ML-r²SCAN predicts that MoVW (No. 67) has an absorption of a small sphere in water (400 to 700 nm) of 10.4 μm²/μm³. ML-r²SCAN gives NbPd5Si (No. 123) an absorption of a small sphere in water (400 to 700 nm) of 10.1 μm²/μm³. ML-r²SCAN gives Sr2Pd3Cu4 (No. 69) an absorption of a small sphere in water (400 to 700 nm) of 21.1 μm²/μm³. ML-r²SCAN predicts that AgSb2Ga (No. 139) has an absorption of a small sphere in water (400 to 700 nm) of 9.9 μm²/μm³. ML-r²SCAN predicts that Pd5Ni2Au5 (No. 12) has an absorption of a small sphere in water (400 to 700 nm) of 19.0 μm²/μm³. ML-r²SCAN gives AgZn4Ca (No. 216) an absorption of a small sphere in water (400 to 700 nm) of 12.9 μm²/μm³. ML-r²SCAN gives SrHgPdAu (Amm2) an absorption of a small sphere in water (400 to 700 nm) of 26.6 μm²/μm³. ML-r²SCAN predicts that MgZr4Cu (No. 123) has an absorption of a small sphere in water (400 to 700 nm) of 14.7 μm²/μm³. ML-r²SCAN predicts that ScHf2Zr (No. 44) has an absorption of a small sphere in water (400 to 700 nm) of 12.5 μm²/μm³. ML-r²SCAN predicts that Sc2MgRh2 (No. 71) has an absorption of a small sphere in water (400 to 700 nm) of 14.7 μm²/μm³. ML-r²SCAN+rVV10 gives LaSc2Te2 (No. 139) an absorption of a small sphere in water (400 to 700 nm) of 20.8 μm²/μm³. ML-r²SCAN predicts that Au7Zn3 (No. 12) has an absorption of a small sphere in water (400 to 700 nm) of 23.9 μm²/μm³.